Learned estimates of DFT results for possibly hypothetical materials.

ML-r2SCAN+U gives a neutral O vacancy in Ag2CoSO4 [Pc] (O-rich) a formation energy of 2.8 eV.
ML-DFT (r2SCAN) predicts that Ni7GaP2 [I4/mmm] has a G-modulus of 81 GPa.